Values estimated by a neural network for known or invented materials (not simulated directly)

With ML-r²SCAN+rVV10, we obtain for a Pnma NiGe (101)/Fd-3m LaRu2 (111) junction (remark: this method failed a lab check) a work of separation of 2.96 J/m².

Calculations on a Pm-3m TmTl (100)/Pnma GeS (100) junction with ML-r²SCAN+rVV10 (remark: this method failed a lab check) yield a work of separation of 2.83 J/m².

Calculations on a P2_12_12_1 KAs (001)/R-3 ZnSnF6 (01-12) junction with ML-r²SCAN+rVV10 (remark: this method failed a lab check) yield a work of separation of 0.76 J/m².

Calculations on P3112 V6C5(0001) on Cmcm ZrSi2(001), fit 2 with ML-r²SCAN+rVV10 (remark: this method failed a lab check) yield a work of separation of 4.00 J/m².

Calculations on P6/mmm YGa2(10-11) on P-3m1 SnS2(0001) with ML-r²SCAN+rVV10 (remark: this method failed a lab check) yield a work of separation of 1.53 J/m².

With ML-r²SCAN+rVV10, we obtain for a R-3m Ge4As2Te7 (0001)/P6_3mc CdSe (10-10) junction, lattice match 3 (remark: this method failed a lab check) a work of separation of 0.29 J/m².

With ML-r²SCAN+rVV10, we obtain for a P4/mmm BaNb7O9 (001)/Cmcm BaPd (010) junction (remark: this method failed a lab check) a work of separation of 1.19 J/m².

With ML-r²SCAN+rVV10, we obtain for R3m GeTe(11-20) on Fm-3m BaS(100) (remark: this method failed a lab check) a work of separation of 0.44 J/m².